# Learned estimates of DFT results

When Ta3Ga2(112) in I4/mmm, #139 is calculated with ML-r2SCAN meta-GGA, the adsorption energy of OH calculated with the r²SCAN functional is -2.16 eV.
When LaPt3(100) in Pm-3m, #221 is calculated with an ML model of the study of adsorption in HSE06+D4 (starting from r2SCAN's structures), the HSE06-D4 adsorption energy of OH is -0.67 eV.
When the (010) surface of ZrGe in Cmcm is calculated with ML-RPBE, the RPBE adsorption energy of C is 2.46 eV.
We ran an ML model of the study of adsorption in HSE06 (starting from r2SCAN's structures) on Au2Zn(110) in Ibam, #72 and found that its DFT-HSE06 adsorption energy of atomic chlorine is -0.58 eV.
When Fe15IrPt56(0001) in P-31m, #162 is calculated with ML-RPBE, the OOH adsorption energy (RPBE) is 4.08 eV.
We ran ML-RPBE on Sc3Hg2N(111) in P4132, #213 and found that its RPBE adsorption energy of O is -2.99 eV.
When CaRh2IrC(113) in P4/mmm, #123 is calculated with ML-BEEF-vdW, on RPBE's structures, the CO adsorption energy (BEEF-vdW) is -2.57 eV.
We ran an ML model of the study of adsorption in HSE06+D4 (starting from r2SCAN+rVV10's structures) on Y3CuSi3(110) in C2/m, #12 and found that its HSE06+D4 adsorption energy of oxygen is -2.46 eV.
We ran an ML model of the study of adsorption in HSE06 (starting from r2SCAN's structures) on Cu4Be(101) in I4/m, #87 and found that its DFT-HSE06 adsorption energy of atomic chlorine is -1.37 eV.
When the (010) surface of Ba3SrNi in Cc is calculated with ML-RPBE, the RPBE adsorption energy of N is -0.87 eV.
When the (130) surface of Ta4GaN2 in Cmcm is calculated with an ML model of the study of adsorption in HSE06 (starting from r2SCAN's structures), the DFT-HSE06 adsorption energy of atomic hydrogen is -1.05 eV.
When the (113) surface of Li3Mn4CuP4 in P-42m is calculated with an ML model of the study of adsorption in HSE06+D4 (starting from r2SCAN's structures), the HSE06-D4 adsorption energy of CO is -0.98 eV.